Output of a DFT surrogate for materials that may not exist (not simulated directly)

ML-r²SCAN predicts that Li2CdSnTe4 (Pmn2_1, orthorhombic) has a widest phonon gap of 91 cm-1.
ML-r²SCAN gives TmNiCuGaSn (P4/nmm, tetragonal) a states at Fermi level with spin-orbit coupling of 0.451 per eV per atom.
ML-r2SCAN with HSE06 band edges gives Al_Zn in Zn2Si2AsP3 (C2, monoclinic) (in the growth that favours it most) (remark: further charges may be stable) a formation energy with Fermi level at valence band top (charge 0) of 1.16 eV.
ML-r²SCAN predicts that Y2Pd (I4_1/amd, tetragonal) has a states at Fermi level of 0.93 per eV per atom.